Surrogate-model predictions

Q: What does estimated r2SCAN+rVV10 give for a WC-type molybdenum phosphide (0001)/cubic PtSn2(110) stack?
A: The W_sep is 3.39 J/m2.